Y4BS5 in C2/m | ML-r2SCAN+rVV10 | formation energy -2.0 eV/atom
Ir3Cd2P in P4132 | ML-DFT-r2SCAN | formation energy -0.1 eV/atom